Estimates, from a fitted model

# ML-estimated energy gap [eV]; ML-estimated room-temperature thermal conductivity [W/(m K)]; ML-estimated static dielectric constant; ML-estimated modulus of compression [GPa]
lead tin selenide (Pb₀.₃Sn₀.₇Se): 0.28, 1.0, 194, 49
Hf3Ag4Se14: 1.08, 0.75, 18.1, 45
ScAgAs₂Se₆: 1.14, 0.9, 19.5, 33
strontium manganese beryllium oxide (SrMn₂Be₃O₆): 3.41, 3.2, 10.6, 120
Na₂ZnSn₀.₄₈Ti₀.₅₂Se₄: 1.45, 0.61, 15.2, 31
scandium iron nickel oxide (Sc₄FeNiO₈): 2.68, 4.5, 14.5, 180
Ca2GeS4: 2.96, 2.4, 8.7, 44
Na0.99Ag0.01H4C3N3O4: 4.19, 2.1, 4.73, 22
CsYbHg₀.₉₇Mg₀.₀₃S₃: 2.46, 0.9, 12.6, 32
SeN₁₂: 4.34, 1.6, 4.07, 7.3
sodium gold fluoride (NaAu₂F₁₂) [P1̄]: 2.78, 1.4, 4.44, 16
Cs2VAgSe4: 1.41, 0.56, 8.3, 17
Mg₃Sb₀.₅₄Y₀.₉₆Bi₀.₄₉Te₀.₀₁: 0.37, 3.8, 20.8, 49
PbFeClO₂: 2.04, 2.4, 22.9, 60
indium gallium antimonide (In₀.₀₁Ga₀.₉₉Sb): 0.68, 20, 15.7, 56
Cs2SnO3: 3.78, 1.3, 9.6, 45
In₈Cd₁₂Ge₁₇O₅₈: 3.57, 4.2, 10.0, 140
samarium manganese oxide (Sm₂MnO₄): 3.15, 2.7, 17.3, 140
ScAg₃Se₃: 0.86, 0.39, 18.1, 58
Pb₀.₆Cd₀.₄C₂S₂N₂: 3.24, 1.3, 12.1, 16
Sc₀.₉₈Eu₀.₀₂PO₄: 7.03, 10, 10.1, 170
sodium cadmium antimonide (NaCdSb): 0.50, 1.1, 23.0, 31
lanthanum cerium lutetium selenide (La₂.₉Ce₀.₁LuSe₆): 1.24, 0.9, 21.6, 69
BiCdSe₂Cl: 1.53, 0.62, 36.3, 39
indium tungsten oxide (In₂WO₆): 3.44, 10, 24.5, 180
Ag₂TeO₄: 2.08, 1.5, 10.1, 80
KSiNO₅: 4.42, 2.1, 6.1, 43
PFeSb: 0.18, 9, 34.8, 120
cesium cadmium fluoride (Cs₃Cd₂F₇): 6.36, 1.4, 10.0, 43
CaTi2O5: 3.33, 3.8, 36.2, 130
potassium sodium tin antimonide (K₀.₁₃Na₀.₈₇SnSb): 0.47, 1.2, 20.7, 25
S₀.₇₅Cr₀.₂₅C₆O₆: 3.10, 3.9, 3.40, 14